Neural-network predictions for possibly hypothetical materials.

Calculations on LaNi$_2$In$_4$ [I4/mmm, #139] with ML-r2SCAN yield a free-carrier plasma frequency of 4.07 eV.

Calculations on Cu$_3$Au$_3$Al$_2$ [Pmmm, #47] with ML-r2SCAN yield a free-carrier plasma frequency of 7.67 eV.

With ML-r2SCAN, we obtain for ordered Zn$_{0.5}$Mg$_{0.5}$Pt$_3$ [P4/mmm, #123] a free-carrier plasma frequency of 6.17 eV.

With ML-r2SCAN, we obtain for SrSc2Ge [Pmmn] a free-carrier plasma frequency of 1.74 eV.

With ML-r2SCAN, we obtain for Mg$_{16}$Al$_{13}$ [Cm, #8] a free-carrier plasma frequency of 4.12 eV.

With ML-r2SCAN, we obtain for MgNi$_4$In [F$\bar{4}$3m, #216] a free-carrier plasma frequency of 4.50 eV.

Calculations on LaAu$_2$Zr$_3$ [P6/mmm, #191] with ML-r2SCAN yield a free-carrier plasma frequency of 3.60 eV.

Calculations on Mg$_2$SiSb [Cmcm, #63] with ML-r2SCAN yield a free-carrier plasma frequency of 3.70 eV.

With ML-r2SCAN+rVV10, we obtain for LiY$_3$Te$_4$ [R$\bar{3}$m, #166] a free-carrier plasma frequency of 3.14 eV.

With ML-r2SCAN, we obtain for LaSrPt$_2$Al [R$\bar{3}$, #148] a free-carrier plasma frequency of 2.88 eV.

With ML-r2SCAN, we obtain for Ca32Mg7ZnAu8 [R-3] a free-carrier plasma frequency of 2.08 eV.

Calculations on LaTe3 [Cmcm] with ML-r2SCAN+rVV10 yield a free-carrier plasma frequency of 5.75 eV.

Calculations on RhF$_2$ [Pa$\bar{3}$, #205] with ML-r2SCAN yield a free-carrier plasma frequency of 2.44 eV.

Calculations on Rh$_4$IrZn$_5$ [P4/mmm, #123] with ML-r2SCAN yield a free-carrier plasma frequency of 6.66 eV.

With ML-r2SCAN, we obtain for Hf$_3$ZrSc$_2$Zn$_5$Ni$_3$ [P4/mmm, #123] a free-carrier plasma frequency of 3.03 eV.

Calculations on YbNi$_3$V [Pmma, #51] with ML-r2SCAN yield a free-carrier plasma frequency of 2.05 eV.

Calculations on Y$_3$MgB$_4$RhAu$_3$ [Pnma, #62] with ML-r2SCAN yield a free-carrier plasma frequency of 2.85 eV.

Calculations on Au$_{13}$In$_2$ [P$\bar{1}$, #2] with ML-r2SCAN yield a free-carrier plasma frequency of 6.63 eV.

With ML-r2SCAN+rVV10, from the Fermi surface, we obtain for ZnIn22GeO32 [P-42m] a direction-averaged plasma frequency of 2.39 eV.

With ML-r2SCAN, we obtain for La$_2$Mg$_2$Zn$_2$Si$_3$Ni [F$\bar{4}$3m, #216] a free-carrier plasma frequency of 2.19 eV.

Calculations on Ca$_4$Nb$_7$Ge$_5$Sb$_2$ [Cmce, #64] with ML-r2SCAN, from the Fermi surface yield a direction-averaged plasma frequency of 2.23 eV.

With ML-r2SCAN, we obtain for Y2Cu3ZnGa4 [P-4m2] a free-carrier plasma frequency of 5.79 eV.

With ML-r2SCAN, we obtain for Ti$_7$AuGa$_2$ [I4/mmm, #139] a free-carrier plasma frequency of 2.21 eV.

With ML-r2SCAN, we obtain for ZnPt7Sb2 [I4/mmm] a free-carrier plasma frequency of 4.44 eV.

With ML-r2SCAN, we obtain for Ag$_4$Hf$_5$ [I4/mmm, #139] a free-carrier plasma frequency of 3.47 eV.

Calculations on Sc$_{10}$Al$_2$Ge$_5$As$_5$ [Pmmm, #47] with ML-r2SCAN yield a free-carrier plasma frequency of 2.71 eV.

With ML-r2SCAN, we obtain for Y$_3$Mg$_3$IrRuAu [P$\bar{6}$, #174] a free-carrier plasma frequency of 2.99 eV.

Calculations on Sr$_2$La$_4$Al$_2$IrRh [R$\bar{3}$m, #166] with ML-r2SCAN yield a free-carrier plasma frequency of 2.42 eV.

With ML-r2SCAN, we obtain for La$_6$Hf$_2$Al$_3$Cu$_2$Ag$_3$ [Cmcm, #63] a free-carrier plasma frequency of 1.99 eV.

Calculations on Ba$_3$Ag$_2$Sn$_3$ [Cmcm, #63] with ML-r2SCAN yield a free-carrier plasma frequency of 2.20 eV.

Calculations on ScTi$_3$C$_2$Sb$_2$ [P3m1, #156] with ML-r2SCAN yield a free-carrier plasma frequency of 4.48 eV.

Calculations on MnFeGe [P$\bar{6}$2m, #189] with ML-r2SCAN yield a free-carrier plasma frequency of 3.54 eV.